Estimates for ideal, clean interfaces

* TaNi2 (001) (I4/mmm) with a Pt5Se4 (001) (P21/c) overlayer: surrogate r2SCAN+rVV10 work of separation 2.58 J/m²
* niobium diboride (0001) (P6/mmm) with a Pd2B (010) (Pnnm) overlayer: surrogate r2SCAN+rVV10 work of separation 4.39 J/m²
* bismuth indate (100) (Pna21) with a Cu3Sn (021) (Pmmn) overlayer: surrogate r2SCAN+rVV10 (remark: this method failed a lab check: work of separation) work of separation 1.1 J/m²
* zirconium diselenide (0001) (P-3m1) with a carbon (0001) (P63/mmc) overlayer: surrogate r2SCAN+rVV10 (remark: this method failed a lab check: work of separation) work of separation 0.34 J/m²
* iridium monosilicide (011) (Pnma) with a copper (100) (Fm-3m) overlayer: surrogate r2SCAN+rVV10 work of separation 3.09 J/m²
* xenon (111) (Fm-3m) with a copper (100) (Fm-3m) overlayer: surrogate r2SCAN+rVV10 (remark: this method failed a lab check: work of separation) work of separation 0.27 J/m²
* lithium selenide (111) (Fm-3m) with a dysprosium (0001) (P63/mmc) overlayer: surrogate r2SCAN+rVV10 (remark: this method failed a lab check: work of separation) work of separation 0.8 J/m²
* magnesium hydride (101) (P42/mnm) with a titanium diselenide (0001) (P-3m1) overlayer: surrogate r2SCAN+rVV10 (remark: this method failed a lab check: work of separation) work of separation 0.28 J/m²
* lutetium titanate (110) (Fd-3m) with a lithium zinc phosphide (110) (F-43m) overlayer: surrogate r2SCAN+rVV10 work of separation 0.7 J/m²
* Zr2Ni (110) (I4/mcm) with a Co2MnSi (111) (Fm-3m) overlayer: surrogate r2SCAN+rVV10 work of separation 4.55 J/m²
* barium iodide (001) (Pnma) with a Cu3Au (111) (Pm-3m) overlayer: surrogate r2SCAN+rVV10 (remark: this method failed a lab check: work of separation) work of separation 0.65 J/m²
* zinc oxide (10-10) (P63mc) with a niobium gallium carbide (10-10) (P63/mmc) overlayer: surrogate r2SCAN+rVV10 (remark: this method failed a lab check: work of separation) work of separation 1.41 J/m²
* tungsten trioxide (001) (P4/nmm) with a zinc monoarsenide (100) (Pbca) overlayer: surrogate r2SCAN+rVV10 work of separation 1.01 J/m²
* iridium oxide (100) (P42/mnm) with a CuAu3 (110) (Pm-3m) overlayer: surrogate r2SCAN+rVV10 work of separation 1.94 J/m²
* TiRu (110) (Pm-3m) with a molybdenum digermanide (001) (Pnma) overlayer: surrogate r2SCAN+rVV10 work of separation 3.83 J/m²
* Pm-3m Ti3AlC(111) on P-3m1 HfTe2(0001): surrogate r2SCAN+rVV10 work of separation 1.4 J/m²
* indium monoselenide (0001) (P-6m2) with a SrZn2As2 (0001) (P-3m1) overlayer: surrogate r2SCAN+rVV10 work of separation 0.48 J/m²
* I-42m V3S(100) on Pm-3m TmIn3(100): surrogate r2SCAN+rVV10 work of separation 2.85 J/m²
* Pt3Te4 (0001) (R-3m) with a rhenium (10-10) (P63/mmc) overlayer: surrogate r2SCAN+rVV10 work of separation 2.06 J/m²
* zinc sulfide (100) (F-43m) with a MgAg (100) (Pm-3m) overlayer: surrogate r2SCAN+rVV10 (remark: this method failed a lab check: work of separation) work of separation 1.25 J/m²
* Fm-3m ThN(111) on P63/mmc VP(10-10): surrogate r2SCAN+rVV10 work of separation 2.89 J/m²
* zirconium diboride (11-20) (P6/mmm) with a nickel antimonide (10-10) (P63/mmc) overlayer: surrogate r2SCAN+rVV10 work of separation 2.08 J/m²
* Sr2Sn (001) (Pnma) with an YGe (010) (Cmcm) overlayer: surrogate r2SCAN+rVV10 (remark: this method failed a lab check: work of separation) work of separation 1.12 J/m²
* R-3m B(01-12) on Fm-3m Ar(110): surrogate r2SCAN+rVV10 work of separation 0.21 J/m²